According to ML-HSE06, the (001) facet of barium manganese scandium sulfide (BaMnSc$_2$S$_5$) [P2$_1$/m, No. 11] (from the bulk band edges) has an IP of 5.62 eV.
At the ML-r2SCAN+rVV10 level, the (001) surface of Bi2SbO2S2F [I4mm] shows an IP of 5.34 eV.
At the ML-r²SCAN level, lanthanum bismuth germanide (LaBiGe$_3$) [P6$_3$/mmc, No. 194] shows an E$_f$ of -0.37 eV/atom.
According to ML-r²SCAN, intermetallic Zn$_4$Sn$_3$Co$_4$ [Amm2, No. 38] has a modulus of elasticity in shear of 46.8 GPa.
At the ML-r²SCAN level, intermetallic WRhV$_2$ [Amm2, No. 38] shows an E$_f$ of -0.23 eV/atom.
At the ML-r2SCAN on a learned potential's paths level, Dy vacancy (Vac_Dy) diffusion in C8 Dy1 La3 [P4/mmm] (path: the easiest) shows a barrier height for migration of 2.07 eV.
According to ML-r2SCAN with HSE06 band edges, ZrCr$_2$ on top of AlP(001) (remark: this method failed a lab check) has an n-type Schottky barrier height of 0.51 eV.
At the ML-r²SCAN level, BaLu$_6$O$_4$(AsO$_4$)$_4$ [P$\bar{1}$, No. 2] shows a hole effective mass m$_p$* of 12.2 m_e.
At the ML-r2SCAN+rVV10 level, CaZr$_{28}$Al$_4$Cu$_8$Rh$_7$ [P4/mmm, No. 123] shows a modulus of elasticity in shear of 50 GPa.
At the ML-r2SCAN with HSE06 band edges level, ZrN on top of c-BN(110) (remark: this method failed a lab check) shows an n-type Schottky barrier height of 2.78 eV.
At the ML-r2SCAN+rVV10 with HSE06 band edges level, the PdBi$_2$/monolayer BiOI junction (remark: this method failed a lab check) shows an n-type Schottky barrier height of -0.48 eV.
At the ML-r²SCAN level, ZrZn3Pt7Au [P4/mbm] shows an E$_f$ of -0.62 eV/atom.
At the ML-r2SCAN+rVV10 level, the (01$\bar{1}$5) facet of FeMoH$_{10}$C$_{10}$N$_8$Cl$_4$ [R3, No. 146] shows an IP of 5.37 eV.
At the ML model of a dielectric-dependent hybrid + spin-orbit coupling level, the junction between PbHfO$_3$ and YIn$_x$Lu$_{1-x}$O$_3$ (x = 0.5), strained to KNbO$_3$ (001) (remark: this method failed a lab check) shows a conduction band discontinuity ΔE$_c$ (positive if higher in YIn$_{0.5}$Lu$_{0.5}$O$_3$) of 2.39 eV.
At the ML-r²SCAN level, Li4TiSe4 [I-42m] shows an average electron effective mass of 2.67 m_e.
At the ML-HSE06 + spin-orbit coupling level, the junction between Al$_x$Ga$_{1-x}$Sb (x = 0.125) and CdS$_{1-x}$Te$_x$ (x = 0.25), strained to InP (001) (remark: this method failed a lab check) shows a valence band discontinuity ΔE$_v$ (positive if higher in Al$_{0.125}$Ga$_{0.875}$Sb) of 1.46 eV.
According to ML-r2SCAN with HSE06 band edges, the point defect $\mathrm{B_{Ge}}$ in Ga$_2$GeSe [I$\bar{4}$2d, No. 122] (remark: further charges may be stable) has a (0/1-) charge transition level above the VBM of 0.01 eV.
At the ML-HSE06 level, Na3CaTa2 [P-3m1] shows an estimated E$_{gap}$ of 0.00 eV.
According to ML-r²SCAN, calcium cadmium oxide (Ca$_{13}$Cd$_4$O$_{17}$) [P4/mmm, No. 123] has an average electron effective mass of 0.39 m_e.
At the ML-r2SCAN and r2SCAN+rVV10 level, strontium yttrium gold selenide (SrYAuSe$_3$) [P2$_1$/m, No. 11] shows a static relative permittivity of 16.0.
At the ML-r2SCAN+rVV10 level, amorphous W76Zn20Y4 oxide (remark: a learned potential made the glass) shows a Young's modulus of 40.6 GPa.
According to ML-HSE06 + spin-orbit coupling, the junction between InP$_{1-x}$Sb$_x$ (x = 0.0625) and Zn$_{0.8125}$Cd$_{0.0625}$Mg$_{0.125}$Se, strained to InP$_{0.9375}$Sb$_{0.0625}$ (110) (remark: this method failed a lab check) has a valence band discontinuity ΔE$_v$ (positive if higher in InP$_{0.9375}$Sb$_{0.0625}$) of 0.62 eV.
At the ML-r2SCAN with HSE06 band edges level, the point defect $\mathrm{H_{i}}$ in barium zinc oxide (BaZn$_2$O$_3$) [Immm, No. 71] (in the growth that favours it most) (remark: further charges may be stable) shows a defect formation energy at mid-gap of 0.79 eV.
According to ML-r²SCAN, Li$_2$CdSiS$_4$ [I$\bar{4}$2m, No. 121] (temperature: 300) has a Tr(κ$_L$)/3 of the isotopically pure material at 300 K (BTE, r2SCAN functional) of 7.1 W/mK.
According to ML-r2SCAN with hybrid band edges, 4H-SiC with an a-Ti$_{0.8}$Y$_{0.2}$O$_{1.9}$ overlayer (remark: a learned potential made the glass; this method failed a lab check) has a CBO (Ti$_{0.8}$Y$_{0.2}$O$_{1.9}$ relative to 4H-SiC) of -0.41 eV.
According to ML-r2SCAN+rVV10, the cubic KZnF$_3$(100)/foordite SnNb$_2$O$_6$(001) interface (remark: this method failed a lab check) has an ideal work of separation of 1.10 J/m2.
At the ML-r²SCAN level, barium in titanium at 400 K shows a grain boundary segregation free energy of -0.67 eV.
According to ML-r2SCAN and r2SCAN+rVV10, BaMo2O5(SeO3)2 [P-1] has an optical dielectric constant of 3.85.
At the ML-r²SCAN level, Fe$_{0.65}$P$_{0.24}$Hf$_{0.11}$ glass (remark: a learned potential made the glass) shows a formation energy per atom of -0.28 eV/atom.
At the ML-r²SCAN level, Ga in dilute solid solution in rhodium (Rh) [Fm$\bar{3}$m, No. 225] shows a solution enthalpy referenced to the pure solute element of -1.23 eV.
According to ML-r2SCAN with HSE06's shift, amorphous K41Nb31Si18Al10 oxide (remark: a learned potential made the glass; this method failed a lab check) has an estimated Tauc gap of 4.72 eV.
According to ML-r2SCAN+rVV10, Pm-3m ScF3(100) on Fm-3m CoSi2(111) (remark: this method failed a lab check) has an ideal work of separation of 0.68 J/m2.